{"compound": "LaSm₇Si₁₆Ag₁₄Pd₂", "space_group": "P4/nmm", "method": "ML-r2SCAN", "shear modulus of elasticity [GPa]": 49.0}
{"compound": "Pt₃Sn (111) on a MgWO₄ (1̄11) substrate", "method": "ML-r2SCAN+rVV10 with HSE06 band edges", "electron barrier height [eV]": 1.13}